Predictions of a model fitted to DFT for materials that may not exist.

Crystal, Space group, System, Theory, Remark, Result
La2ZnMnAsO2Te, "P4/nmm, No. 129", -, ML-DFT-r2SCAN, -, predicted energy band gap 0.26 eV
Sb2Te3 monolayer supported on ZrSiSe, -, -, ML-r²SCAN+rVV10, -, work of adhesion W_adh for rigid separation 0.31 J m⁻²
ZrS3 monolayer supported on PtTe2, -, -, ML-r²SCAN+rVV10, -, work of adhesion W_adh for rigid separation 0.30 J m⁻²
PbLa2Se4, I-42d, -, ML-DFT-HSE06, without LO-TO splitting, highest phonon wavenumber at q = 0 (without LO–TO splitting) 169 cm⁻¹
amorphous Co79B12Hf5Si4, -, -, ML-DFT-r2SCAN, a learned potential made the glass, energy of formation ΔEf -0.01 eV atom⁻¹
intermetallic Y3Cu4, "Cmcm, No. 63", "Y and Cu on each other's sites, charge: 0", ML-DFT-r2SCAN, -, defect formation energy E_form of a closely spaced antisite pair 1.96 eV
bcc aluminium, -, dilute Ni solute, ML-DFT-r2SCAN, -, solution energy referenced to the solute's elemental chemical potential -1.02 eV
elemental bismuth-II, -, dilute Ga solute, ML-r²SCAN+rVV10, -, solution energy referenced to the solute's elemental chemical potential 0.42 eV